Surrogate-model predictions

| Compound | Case | Method | Remark | Energy of the -4/-5 transition above the valence band top [eV] |
|---|---|---|---|---|
| ferroelectric orthorhombic HfO2 | one Fe atom in an interstitial position in the first coordination shell of C substituting for Hf | surrogate HSE06 | shallow levels aren't counted | 5.64 |